Surrogate-model predictions (not first-principles results):

ML-DFT-r2SCAN gives tetragonal Ba2CuCaO4 (P4/mmm) (temperature: 300 K) a lattice thermal conductivity (c) of 2.51 W/(m K).